Learned estimates of DFT results for real and hypothetical materials

crystal & symmetry & theory & estimated band gap [eV] \\
\hline
Sr3Ca3Mg4Ru2O6 & P4/mmm & ML-r2SCAN+rVV10 & 0.0 \\